formula, space group, theory, Drude plasma frequency [eV]
Ti4Nb3Sb2N, I-42m, ML-r2SCAN, 2.34